According to ML-r²SCAN+U, trigonal Ta2PdNiO8 (space group P-3m1, trigonal) has an estimated VBM–CBM gap of 1.7 eV. According to ML-r²SCAN+rVV10, glassy GeO2-TiO2 (molar ratio 54:46) (remark: a learned potential made the glass) has a density of 3.8 g/cm³.